strontium orthostannate (P6$_3$) was studied in ML-r²SCAN, where its electronic permittivity by r2SCAN equals 3.48.
Within ML-r2SCAN and HSE06, AlCdCoF$_8$ (C2) is found to have an electronic permittivity of 2.36.
NaMgFeF$_6$ (P321) was studied in ML-r2SCAN+U and PBEsol+U, where its electronic permittivity equals 2.19.
C30H30HgN4 (P-1) was studied in ML-r²SCAN, where its electronic permittivity by r2SCAN equals 3.09.
BaCa$_3$Cr$_4$In$_4$Se$_{16}$ (P$\bar{1}$) was studied in ML-r2SCAN+U and HSE06, where its electronic permittivity equals 8.00.
Within ML-r2SCAN+U and HSE06, CaYFeTiO$_6$ (Pc) is found to have an electronic permittivity of 4.94.
Within ML-HSE06, Sc2SeTe2 (Immm) is found to have an electronic permittivity of 9.8.
Within ML-r²SCAN, Cs$_8$BaZrZn$_3$Sn$_5$O$_{20}$ (C2) is found to have an electronic permittivity by r2SCAN of 3.34.